Machine-learning estimates, not calculations

beta-Ga2O3 [C2/m], Sn on Ga's site next to interstitial Fe; ML-estimated HSE; complex binding energy (positive = bound) for Fermi level at the host's own trapped hole's level -0.87 eV
4H-silicon carbide, O(i)–Li(C) center; estimated HSE; complex binding energy (positive = bound) for (Li(C)–O(i))•• formed from Li(C)•• + O(i)× 2.52 eV
α-quartz SiO2 [P3221], C on Si's site next to K on Si's site; surrogate HSE; complex binding energy (positive = bound) for neutral pair from neutral constituents 2.16 eV
diamond cubic silicon, Co(i)–Te(Si) center; ML-predicted HSE; complex binding energy (positive = bound) for (Te(Si)–Co(i))• formed from Te(Si)× + Co(i)• 0.45 eV
HfO2 (hafnium oxide) [Pca21], Ta(Hf)–Mn(Hf) center; estimated HSE; complex binding energy (positive = bound) for neutral pair from neutral constituents 2.83 eV
ZnTe (zinc telluride) [F-43m], C(i)–Ag(Zn) center; ML-HSE; complex binding energy (positive = bound) for (Ag(Zn)–C(i))′′ formed from Ag(Zn)′ + C(i)′ -0.11 eV
2H-MoS2 [P63/mmc], Ta on Mo's site next to Y on Mo's site; surrogate HSE; complex binding energy (positive = bound) for (Ta(Mo)–Y(Mo))′′ formed from Ta(Mo)′ + Y(Mo)′ -0.48 eV
zinc blende indium phosphide [F-43m], Cd(In)–As(In) center; surrogate HSE; complex binding energy (positive = bound) for (As(In)–Cd(In))× formed from As(In)• + Cd(In)′ 0.37 eV
InGaZnO4 (IGZO) [P2/m], Va(Ga)–Fe(In) center, an ordered alloy; ML-predicted HSE; complex binding energy (positive = bound) for Fermi level in the middle of the gap 0.16 eV
HfSiO4 [I41/amd], Al on Hf's site next to Mn on Hf's site; ML-estimated HSE; complex binding energy (positive = bound) for Fermi level in the middle of the gap -0.12 eV
CuAu-I ordered In0.5Ga0.5As, Ni(i)–Sc(In) center, an ordered alloy; ML-HSE; complex binding energy (positive = bound) for (Sc(In)–Ni(i))•• formed from Sc(In)× + Ni(i)•• 0.08 eV
tetragonal germanium dioxide, Va(Ge)–Sn(Ge) center; ML-estimated HSE; complex binding energy (positive = bound) for (Sn(Ge)–Va(Ge))′′ formed from Sn(Ge)× + Va(Ge)′′ 0.39 eV
cubic scandium oxide [Ia-3], C(i)–Ga(Sc) center; ML-HSE; complex binding energy (positive = bound) for Fermi level in the middle of the gap 0.99 eV
wurtzite GaN [P63mc], Hf on Ga's site next to interstitial Fe; estimated HSE; complex binding energy (positive = bound) for (Hf(Ga)–Fe(i))••• formed from Hf(Ga)• + Fe(i)•• -0.86 eV
rutile (titanium dioxide), Mg(Ti)–Be(Ti) center; ML-estimated HSE; complex binding energy (positive = bound) for (Be(Ti)–Mg(Ti))′′′′ formed from Be(Ti)′′ + Mg(Ti)′′ -0.16 eV
h-boron nitride [P63/mmc], H(i)–Sc(B) center; ML-HSE; complex binding energy (positive = bound) for Fermi level at the valence band maximum 1.49 eV
fluorite calcium fluoride, Ti(Ca)–O(F) center; ML-estimated HSE; complex binding energy (positive = bound) for (O(F)–Ti(Ca))••• formed from O(F)• + Ti(Ca)•• -0.41 eV
wurtzite beryllium oxide [P63mc], Si(Be)–Li(Be) center; ML-HSE; complex binding energy (positive = bound) for (Li(Be)–Si(Be))′ formed from Li(Be)′ + Si(Be)× 0.35 eV
sapphire (alumina), N(O)–Li(Al) center; ML-HSE; complex binding energy (positive = bound) for (Li(Al)–N(O))× formed from Li(Al)′ + N(O)• 2.34 eV
C [Fd-3m], B on C's site next to vanadium (V, which isn't a vacancy) on C's site; ML-estimated HSE; complex binding energy (positive = bound) for neutral pair from neutral constituents 3.68 eV
zincite (zinc oxide), Sr(Zn)–Al(Zn) center; ML-HSE; complex binding energy (positive = bound) for neutral pair from neutral constituents 0.07 eV
MgO (magnesium oxide) [Fm-3m], Y(Mg)–C(O) center; ML-predicted HSE; complex binding energy (positive = bound) for (C(O)–Y(Mg))× formed from C(O)′ + Y(Mg)• 0.93 eV
rhombohedral lanthanum aluminate [R-3c], H(i)–Mn(Al) center; ML-estimated HSE; complex binding energy (positive = bound) for (Mn(Al)–H(i))•• formed from Mn(Al)• + H(i)• 0.04 eV
zinc blende gallium arsenide, Ni(i)–W(Ga) center; surrogate HSE; complex binding energy (positive = bound) for (W(Ga)–Ni(i))′ formed from W(Ga)′ + Ni(i)× 0.42 eV